ML estimates for real and hypothetical materials

According to ML-HSE06, BiAsO4 in I41/amd has a static dielectric constant of 31.5.
According to ML-r2SCAN, half-Heusler ScRhTe has a static dielectric constant of 19.9.
At the ML-r2SCAN level, In4Ag4GePbS12 in P-1 shows a static dielectric constant of 15.9.
According to ML-r²SCAN+U and HSE06, NdInO3 in Pnma has a static dielectric constant of 21.1.